# Predictions of a model fitted to DFT for possibly hypothetical materials

Gd4MnPt7 (R-3m) by ML-r²SCAN -> predicted band gap 0.00 eV
Ca$_{10}$Zr$_{7}$MoO$_{33}$ (calcium zirconium molybdenum oxide) (P$\bar{1}$, no. 2) by ML-HSE06 -> electronic dielectric constant 4.05
Ba$_{2}$YTaO$_{6}$ (barium yttrium tantalum oxide) (C2/m, no. 12) by ML-r2SCANh -> predicted band gap 4.94 eV
Y2Hf3Si4 (P-3m1), (11-22) surface by ML-RPBE -> DFT (RPBE) adsorption energy for H* -1.00 eV
ScBi$_{3}$S$_{6}$ (scandium bismuth sulfide) (P2$_{1}$/m, no. 11), (10$\bar{2}$) slab by ML-r2SCAN+rVV10 -> ionization potential 5.39 eV
NiGeSe$_{3}$ (C2/m, no. 12) by ML-r2SCAN+rVV10 -> effective mass of holes 1.54 m_e
amorphous SiO$_{2}$/HfO$_{2}$ interface modified by an oxide layer of 50 at.% Ac and 50 at.% Sn on a cation basis by ML-r²SCAN (remark: a learned potential made the glass; this method failed a lab check; the HfO2 is largely crystalline) -> ΔV$_{th}$ -0.401 V
a-La-Hf-Zr-O-N (cation ratio La:Hf:Zr = 35:35:30, N/(N+O) = 0.43) by ML-r2SCAN with HSE06's shift (remark: a learned potential made the glass; this method failed a lab check) -> predicted Tauc gap energy E$_{T}$ 3.20 eV
a-ZnWGaInO$_{x}$ (Zn:W:Ga:In = 44:21:21:14) by ML-r2SCAN+rVV10 (remark: a learned potential made the glass) -> material density 6.04 g/cc
junction between β-Ga$_{1.75}$In$_{0.25}$O$_{3}$ and β-Ga$_{0.75}$Al$_{1.25}$O$_{3}$ grown on β-Ga$_{2}$O$_{3}$($\bar{2}$01) by an ML model of a dielectric-dependent hybrid + SOC (remark: this method failed a lab check) -> VBM of β-In$_{0.25}$Ga$_{1.75}$O$_{3}$ relative to β-Al$_{1.25}$Ga$_{0.75}$O$_{3}$ 0.41 eV
As (0001)/monolayer MoSi$_{2}$N$_{4}$ junction by ML-r2SCAN+rVV10 with HSE06 band edges (remark: this method failed a lab check) -> barrier height Φ$_{Bn}$ 0.87 eV
Zr$_{2}$InAs$_{3}$ (zirconium indium arsenide) (P$\bar{4}$m2, no. 115) by ML-r²SCAN -> heat of formation -0.84 eV per atom